Crystal  Space group  System  Theory  Isotopically pure lattice thermal conductivity [W/(m K)]
magnesium cadmium arsenide (Mg<sub>2</sub>CdAs<sub>2</sub>)  #156  at 300 K  ML-DFT-r2SCAN  1.23